A fitted model's guesses for materials that may not exist (not first-principles results).

InGaGe2As2Se2 (space group P6_3mc), at 300 kelvin by ML-r²SCAN+rVV10 -> lattice thermal conductivity including grain-boundary scattering (100 nm grains) 6 W/mK
Ge2AlS3 (space group C2/m), at 300 kelvin by ML-r²SCAN+rVV10 -> lattice thermal conductivity including grain-boundary scattering (100 nm grains) 3.6 W/mK
NaSmP4O12 (space group C2/c), at 300 kelvin by ML-DFT-r2SCAN -> lattice thermal conductivity including grain-boundary scattering (100 nm grains) 1.6 W/mK
HfSnO4 (space group P2_12_12), at 300 kelvin by ML-DFT-r2SCAN -> lattice thermal conductivity including grain-boundary scattering (100 nm grains) 7 W/mK
BaSb2O6 (space group P4/mmm), at 300 kelvin by ML-DFT-r2SCAN -> lattice thermal conductivity including grain-boundary scattering (100 nm grains) 6 W/mK
GdZn2O4 (space group C2/c), at 300 kelvin by ML-DFT-r2SCAN -> lattice thermal conductivity including grain-boundary scattering (100 nm grains) 3.9 W/mK
Ti3MnGeRu2O14 (space group P-31c), at 300 kelvin by ML-r²SCAN+U -> lattice thermal conductivity including grain-boundary scattering (100 nm grains) 5 W/mK
Ca3Hg2Te4Se (space group C2/m), at 300 kelvin by ML-DFT-r2SCAN -> lattice thermal conductivity including grain-boundary scattering (100 nm grains) 0.5 W/mK
Ni5Si2O8F2 (space group Imm2), at 300 kelvin by ML-DFT-r2SCAN -> lattice thermal conductivity including grain-boundary scattering (100 nm grains) 6 W/mK
Cu2Al2Te3Se (space group C2), at 300 kelvin by ML-r²SCAN+rVV10 -> lattice thermal conductivity including grain-boundary scattering (100 nm grains) 3.6 W/mK
RbY2CuS4 (space group Cmcm), at 300 kelvin by ML-DFT-r2SCAN -> lattice thermal conductivity including grain-boundary scattering (100 nm grains) 2.2 W/mK
ZnSbPdPtO6 (space group P-1), at 300 kelvin by ML-r²SCAN+U -> lattice thermal conductivity including grain-boundary scattering (100 nm grains) 5 W/mK
CaMn4O8 (space group C2/m), at 300 kelvin by ML-r²SCAN+U -> lattice thermal conductivity including grain-boundary scattering (100 nm grains) 9 W/mK
Sr6Zn3Sn2As10 (space group R3), at 300 kelvin by ML-r²SCAN+rVV10 -> lattice thermal conductivity including grain-boundary scattering (100 nm grains) 1.1 W/mK
K2SiP2 (space group Ibam), at 300 K by ML-r²SCAN+rVV10 -> lattice thermal conductivity including grain-boundary scattering (100 nm grains) 2.2 W/mK
SbNiO3 (space group R3), at 300 kelvin by ML-r²SCAN+U -> lattice thermal conductivity including grain-boundary scattering (100 nm grains) 3.7 W/mK
Sn(NO3)2 (space group P-3m1), at 300 kelvin by ML-r²SCAN+rVV10 -> lattice thermal conductivity including grain-boundary scattering (100 nm grains) 1.5 W/mK
SrZrTeO6 (space group P-31c), at 300 K by ML-DFT-r2SCAN -> lattice thermal conductivity including grain-boundary scattering (100 nm grains) 3.6 W/mK
SrCa2Mg6Ga6P12 (space group P-1), at 300 kelvin by ML-DFT-r2SCAN -> lattice thermal conductivity including grain-boundary scattering (100 nm grains) 1.6 W/mK
ordered CaSe0.2Te0.8 (space group C2/m), at 300 kelvin by ML-DFT-r2SCAN -> lattice thermal conductivity including grain-boundary scattering (100 nm grains) 3.3 W/mK
Nd2Si2O7 (space group P4_12_12), at 300 kelvin by ML-DFT-r2SCAN -> lattice thermal conductivity including grain-boundary scattering (100 nm grains) 2.3 W/mK
Na2CrO4 (space group Fd-3m), at 300 kelvin by ML-DFT-r2SCAN -> lattice thermal conductivity including grain-boundary scattering (100 nm grains) 2.1 W/mK
YTaO4 (space group C2/c), at 300 kelvin by ML-DFT-r2SCAN -> lattice thermal conductivity including grain-boundary scattering (100 nm grains) 4.3 W/mK
AlInFe2Se2O12 (space group P1), at 300 K by ML-r²SCAN+U -> lattice thermal conductivity including grain-boundary scattering (100 nm grains) 5 W/mK
MgCo2NbO6 (space group P1), at 300 kelvin by ML-r²SCAN+U -> lattice thermal conductivity including grain-boundary scattering (100 nm grains) 5 W/mK
GaAgOs3Se3S9 (space group Im-3), at 300 kelvin by ML-DFT-r2SCAN -> lattice thermal conductivity including grain-boundary scattering (100 nm grains) 2.1 W/mK
Sc4SnTe7 (space group P-3m1), at 300 kelvin by ML-r²SCAN+rVV10 -> lattice thermal conductivity including grain-boundary scattering (100 nm grains) 1.3 W/mK
Ca9Ta4Ti2Se2O29 (space group P-1), at 300 kelvin by ML-DFT-r2SCAN -> lattice thermal conductivity including grain-boundary scattering (100 nm grains) 2.3 W/mK
K3RbSrCl6 (space group R-3c), at 300 kelvin by ML-r²SCAN+U+rVV10 -> lattice thermal conductivity including grain-boundary scattering (100 nm grains) 0.6 W/mK
LaCr3(AlO3)4 (space group I-42m), at 300 kelvin by ML-r²SCAN+U -> lattice thermal conductivity including grain-boundary scattering (100 nm grains) 8 W/mK
Na4Al3Ti3O12Br (space group P-43n), at 300 K by ML-DFT-r2SCAN -> lattice thermal conductivity including grain-boundary scattering (100 nm grains) 2.0 W/mK
VO2 (space group I4_1/a), at 300 kelvin by ML-DFT-r2SCAN -> lattice thermal conductivity including grain-boundary scattering (100 nm grains) 6 W/mK